Estimated by a model fitted to DFT

| Compound | Functional | Remark | Result |
|---|---|---|---|
| Fm-3m LaTe(100) on P63/mmc TaS2(0001) | ML-r2SCAN+rVV10 | - | work of separation per unit area 1.87 J/m² |
| film of Ni (111) on WO₃ (1̄01) | ML-r2SCAN+rVV10 | this method failed a lab check: a work of adhesion's change between two substrates | interface separation energy 1.01 J/m² |
| monoclinic Gd₃BiO₃ (100)/tetragonal Si₃Ge (110) [diamond structure (100)] | ML-r2SCAN+rVV10 | - | work of separation per unit area 1.4 J/m² |
| cubic InP (111)B/α-BaCu₂Se₂ (101) | ML-r2SCAN+rVV10 | - | work of separation per unit area 1.05 J/m² |
| hexagonal ZnO (112̄0)/cubic GaAs (110) | ML-r2SCAN+rVV10 | - | work of separation per unit area 0.91 J/m² |
| tetragonal WSi₂ (101)/tetragonal TaMoN (001) | ML-r2SCAN+rVV10 | - | work of separation per unit area 1.85 J/m² |
| hexagonal TaS₂ (0001)/orthorhombic HfTe₅ (010) | ML-r2SCAN+rVV10 | - | work of separation per unit area 0.24 J/m² |
| rhombohedral Ti₂O₃ (0001)/cubic YH₂ (111) | ML-r2SCAN+rVV10 | - | work of separation per unit area 1.34 J/m² |
| tetragonal ZrH₂ (101)/cubic Ca (111) | ML-r2SCAN+rVV10 | - | work of separation per unit area 1.35 J/m² |
| Cd(0001) on Al-ended V2AlC(0001) (211 MAX structure) | ML-r2SCAN+rVV10 | this method has passed no lab check, and failed one on pairs that react | interface separation energy 1.42 J/m² |
| orthorhombic MoGe₂ (001)/orthorhombic Mo₂C (101) | ML-r2SCAN+rVV10 | - | work of separation per unit area 4.28 J/m² |
| rhombohedral Bi₂Se₃ (0001)/rhombohedral RbLaO₂ (0001) | ML-r2SCAN+rVV10 | - | work of separation per unit area 0.33 J/m² |
| tetragonal Mo₂N (100)/monoclinic Ba₂Bi₂O₅ (100) | ML-r2SCAN+rVV10 | this method failed a lab check: work of separation | work of separation per unit area 1.45 J/m² |
| orthorhombic RuB₂ (110)/cubic BaO (100) | ML-r2SCAN+rVV10 | this method failed a lab check: work of separation | work of separation per unit area 0.98 J/m² |
| Pm-3m ErMg(110) on P6/mmm ThNi2(10-11) | ML-r2SCAN+rVV10 | - | work of separation per unit area 2.61 J/m² |
| full-Heusler Co₂FeAl (111)/tetragonal YB₄ (110) | ML-r2SCAN+rVV10 | - | work of separation per unit area 4.22 J/m² |
| Fm-3m ScSb(100) on Fm-3m AcH2(111) | ML-r2SCAN+rVV10 | - | work of separation per unit area 1.21 J/m² |
| tetragonal Ba₂HfS₄ (001)/t-HfO₂ (001) | ML-r2SCAN+rVV10 | - | work of separation per unit area 0.94 J/m² |
| CrSi2-type TaGe₂ (0001)/tetragonal Mo₃B₂ (110) | ML-r2SCAN+rVV10 | - | work of separation per unit area 4.21 J/m² |
| Fm-3m Ir(110) on P41212 Ti5Si4(101) | ML-r2SCAN+rVV10 | - | work of separation per unit area 5.76 J/m² |
| I4/mmm Hf3Te2(001) on Fm-3m ScB12(111) | ML-r2SCAN+rVV10 | - | work of separation per unit area 0.47 J/m² |
| P63/mmc Ti2GaC(0001) on R-3c Ti2O3(0001) | ML-r2SCAN+rVV10 | - | work of separation per unit area 3.43 J/m² |
| cubic LiBr (110)/chalcopyrite MgGeP₂ (100) | ML-r2SCAN+rVV10 | - | work of separation per unit area 0.57 J/m² |
| D019 Ti₃Al (0001)/hexagonal WSe₂ (0001) | ML-r2SCAN+rVV10 | this method failed a lab check: work of separation | work of separation per unit area 1.2 J/m² |